## 4H-SiC (0001̄)–ScAs interface
ML-r²SCAN with HSE06 band edges results
remark: this method failed a lab check
electron barrier: 2.25 eV

## cubic AlAs (100)/orthorhombic YCuS₂ (100) interface
ML-r²SCAN+rVV10 results
remark: this method failed a lab check
work of separation: 0.88 J/m²

## K₃ScS₃ [C2/m, #12]
ML-r²SCAN and r²SCAN+rVV10 results
static permittivity: 6.9

## Fm-3m Al(111) on R-3m Bi4Te3(10-14)
ML-r²SCAN+rVV10 with HSE06 band edges results
remark: this method failed a lab check
electron barrier: 0.03 eV

## NbMoPS₂ [Pnma, #62]
ML-r²SCAN results
plasma frequency: 2.01 eV

## RbTlCl2F2 [P212121]
ML-r²SCAN results
mean electron mass: 0.72 electron masses

## Ru₃AlC₂ (0001) surface [P6₃/mmc, #194]
ML-RPBE results
adsorption energy of OH by RPBE: -0.60 eV

## GeAs₄Te₇ [P3̄m1, #164]
ML-r²SCAN and HSE06 results
static permittivity: 204

## Zr5Nb2AgAs5 [P3m1]
ML-r²SCAN results
predicted band gap: 0.00 eV

## MgIrTaO₆ [P4₂nm, #102], O-site N
ML-HSE06 results
remark: further charges may be stable
transition level above valence band (+1/0): 0.29 eV

## RbCdBr₃ (101) surface [Pnma, #62]
ML-r²SCAN results
surface energy: 0.19 J/m²

## amorphous Hf82B18 oxide
ML-r²SCAN with HSE06's shift results
remark: a learned potential made the glass; this method failed a lab check
predicted Tauc gap: 5.56 eV

## monolayer BiOBr on Pb(100)
ML-r²SCAN+rVV10 with HSE06 band edges results
remark: this method failed a lab check
electron barrier: -0.40 eV

## LaCr₂Mg₂₀ [Fd3̄m, #227], magnesium–chromium anti-site defect pair, charge: 0
ML-r²SCAN results
energy to exchange two nearby atoms: 0.46 eV

## PtTe on CdTe(110)
ML-r²SCAN with HSE06 band edges results
remark: this method failed a lab check
electron barrier: 0.53 eV

## MgCaSc₂Sb₂S₂ [I4/mmm, #139]
ML-r²SCAN results
shear modulus: 40.8 GPa

## film of cubic ScSe (100) on cubic GaP (110)
ML-r²SCAN+rVV10 with HSE06 band edges results
remark: this method failed a lab check
electron barrier: 1.24 eV

## monolayer ZrNCl on VN(100)
ML-r²SCAN+rVV10 results
unrelaxed work of separation: 0.54 J/m²

## amorphous SiO2/HfO2 with an oxide layer of 75% Mg and 25% In
ML-r²SCAN results
remark: a learned potential made the glass; this method failed a lab check; the HfO2 is largely crystalline
threshold shift: -0.320 V

## RhSF [C2/m, #12], Rh vacancy defect
ML-HSE06 results
remark: further charges may be stable
transition level above valence band (+1/0): 0.26 eV

## Sb [R3̄m, #166], Al in dilute solid solution
ML-r²SCAN+rVV10 results
heat of solution from its element: 0.34 eV

## KSmMnS3 [Cmcm]
ML-r²SCAN results
bulk modulus: 29.0 GPa

## NaBr·2H₂O [P2₁/c, #14], Na-site Mg
ML-HSE06 results
remark: further charges may be stable
transition level above valence band (+1/0): 5.70 eV

## Ca₅Zn₅Se₆S₄ [P6̄m2, #187], Se interstitial
ML-r²SCAN+rVV10 with HSE06 band edges results
remark: further charges may be stable
transition level above valence band (+1/0): 0.28 eV

## ScRh₃P₂ [C2/m, #12]
ML-r²SCAN results
energy of formation: -1.08 eV per atom

## La3Zn [C2/m]
ML-r²SCAN+rVV10 results
plasma frequency: 2.97 eV

## NaPb₂HoO₆ [Pmc2₁, #26]
ML-r²SCAN results
remark: 4f levels left out
predicted band gap: 1.11 eV

## La5Sb4I [Immm]
ML-r²SCAN+rVV10 results
energy of formation: -1.52 eV per atom

## Li₄Ca₂MgC₂N₆ [C2/m, #12]
ML-r²SCAN+rVV10 results
shear modulus: 42.7 GPa

## film of cubic NbO (110) on orthorhombic Rb₂Se₃ (110)
ML-r²SCAN+rVV10 with HSE06 band edges results
remark: this method failed a lab check
electron barrier: 0.74 eV

## BaLa2Y6Ir9Rh18 [R-3m]
ML-r²SCAN results
predicted band gap: 0.00 eV

## LiCa₃Sc₃Ni₈O₂₀ [Pm, #6]
ML-r²SCAN results
predicted band gap: 0.00 eV